{"formula": "tetragonal CrFe2Ir", "sg": "I4/mmm, tetragonal", "xc": "ML-r²SCAN", "ω_p [eV]": 4.9}
{"formula": "monoclinic YFeI", "sg": "C2/m, monoclinic", "xc": "ML-optB86b-vdW", "predicted E_gap [eV]": 0.0}
{"formula": "tetragonal Tl2Sn2Se5", "sg": "P42_12, tetragonal", "xc": "ML-r²SCAN and r²SCAN+rVV10", "high-frequency dielectric constant ε_∞": 9}
{"formula": "melt-quenched amorphous Ti–Ga–Nb–Si–O (18.2 at.% Ti, 7.8 at.% Ga, 5.4 at.% Nb, 2.4 at.% Si and 66.3 at.% O)", "xc": "ML-r²SCAN", "remark": "a learned potential made the glass", "static dielectric constant": 21}
{"formula": "tetragonal HfSi2O6", "sg": "P4_2/mnm, tetragonal", "xc": "ML-TASK", "predicted E_gap [eV]": 5.1}
{"formula": "tetragonal Sr2IrO4", "sg": "I4/mmm, tetragonal", "case": "neutral iridium vacancy (V_{Ir}), in the iridium-rich limit", "xc": "ML-r²SCAN", "formation energy E_f [eV]": 1.2}
{"formula": "orthorhombic CuPtPSe2", "sg": "Cmc2_1, orthorhombic", "xc": "ML-r²SCAN", "heat of formation [eV atom⁻¹]": -0.4}
{"formula": "hexagonal Ba3HgSb2O9", "sg": "P6_3/mmc, hexagonal", "xc": "ML-r²SCANh", "high-frequency dielectric constant ε_∞": 4.0}